Machine-learning estimates, not calculations

Task: estimate the ML-estimated r2SCAN+rVV10 result for R-3c Ga2O3(01-12) on Fm-3m K2S(110).
Answer: work of separation (WoS) 0.8 J/m^2

Q: What does ML-estimated r2SCAN+rVV10 give for Pnma Cr3C2(001) on I4/mmm Sr2TiO4(001) (remark: this method failed a lab check: work of separation)?
A: The work of separation (WoS) is 1.3 J/m^2.

Q: What does ML-estimated r2SCAN+rVV10 give for Ce(001) deposited on Mg-terminated MgB₂(0001) (remark: this method has passed no lab check, and failed one on pairs that react)?
A: The interfacial cleavage energy is 1.9 J/m^2.

Q: What does ML-estimated r2SCAN+rVV10 give for cubic TmAu(111) on top of cubic YPd₃(111)?
A: The work of separation (WoS) is 2.8 J/m^2.

Q: What does ML-estimated r2SCAN+rVV10 give for P6/mmm AlB2(10-11) on I4/mmm KrF2(101) (remark: this method failed a lab check: work of separation)?
A: The work of separation (WoS) is 4.6 J/m^2.

Q: What does ML-estimated r2SCAN+rVV10 give for I41md NbP(001) on P-421m AgYTe2(001) (remark: this method failed a lab check: work of separation)?
A: The work of separation (WoS) is 1.8 J/m^2.

Task: estimate the ML-estimated r2SCAN+rVV10 result for hexagonal V₂AlC(0001) on top of monoclinic Zn₂V₂O₇(110) (remark: this method failed a lab check: work of separation).
Answer: work of separation (WoS) 3.3 J/m^2

Task: estimate the ML-estimated r2SCAN+rVV10 result for Fm-3m ZrN(100) on Fm-3m DyH2(111).
Answer: work of separation (WoS) 1.6 J/m^2

Q: What does ML-estimated r2SCAN+rVV10 give for CsCl-type NdCd(110) on top of perovskite Ti₃AlC(100)?
A: The work of separation (WoS) is 2.3 J/m^2.

Q: What does ML-estimated r2SCAN+rVV10 give for tetragonal Cu₂HgGeS₄(110) on top of monoclinic Cu₂SnS₃(010)?
A: The work of separation (WoS) is 1.4 J/m^2.

Task: estimate the ML-estimated r2SCAN+rVV10 result for Pm-3m LaCd(110) on R-3c LaAlO3(10-14) (remark: this method failed a lab check: work of separation).
Answer: work of separation (WoS) 1.8 J/m^2

Q: What does ML-estimated r2SCAN+rVV10 give for tetragonal AlGaAs₂(100) [zincblende (110)] on top of tetragonal CuGaSe₂(110)?
A: The work of separation (WoS) is 1.6 J/m^2.

Q: What does ML-estimated r2SCAN+rVV10 give for rhombohedral Bi(011̄2) on top of cubic CdSe(110) (remark: this method failed a lab check: work of separation)?
A: The work of separation (WoS) is 0.3 J/m^2.

Q: What does ML-estimated r2SCAN+rVV10 give for cubic FeCo(110) on top of hexagonal MoSe₂(0001) (remark: this method failed a lab check: work of separation)?
A: The work of separation (WoS) is 1.3 J/m^2.

Task: estimate the ML-estimated r2SCAN+rVV10 result for I4/mcm W5Si3(110) on C2/m MgV2O6(10-1) (remark: this method failed a lab check: work of separation).
Answer: work of separation (WoS) 2.4 J/m^2

Q: What does ML-estimated r2SCAN+rVV10 give for C2/m NbAs2(001) on Fm-3m NdTe(100)?
A: The work of separation (WoS) is 2 J/m^2.

Task: estimate the ML-estimated r2SCAN+rVV10 result for hexagonal AlB₂(0001) on top of hexagonal CdS(101̄0) (remark: this method failed a lab check: work of separation).
Answer: work of separation (WoS) 0.8 J/m^2

Q: What does ML-estimated r2SCAN+rVV10 give for Sr(001) deposited on layered boron nitride-structured BN(0001) (remark: this method failed its lab check)?
A: The interfacial cleavage energy is 0.3 J/m^2.

Q: What does ML-estimated r2SCAN+rVV10 give for orthorhombic PdSi(101) on top of hexagonal ScTe(101̄0)?
A: The work of separation (WoS) is 1 J/m^2.

Q: What does ML-estimated r2SCAN+rVV10 give for AlB2-type ThNi₂(0001) on top of tetragonal InBi(001)?
A: The work of separation (WoS) is 2.4 J/m^2.

Task: estimate the ML-estimated r2SCAN+rVV10 result for rock-salt HoS(100) on top of tetragonal MoO₂(001).
Answer: work of separation (WoS) 1.9 J/m^2

Q: What does ML-estimated r2SCAN+rVV10 give for tetragonal Ta₂B(101) on top of rhombohedral Ba₂PCl(101̄4) (remark: this method failed a lab check: work of separation)?
A: The work of separation (WoS) is 1.5 J/m^2.

Q: What does ML-estimated r2SCAN+rVV10 give for rock-salt PaN(100) on top of oP₁₀-CrB₄(101)?
A: The work of separation (WoS) is 2.6 J/m^2.

Q: What does ML-estimated r2SCAN+rVV10 give for CrB-type TaB(001) on top of cubic Sc₃InN(110)?
A: The work of separation (WoS) is 3 J/m^2.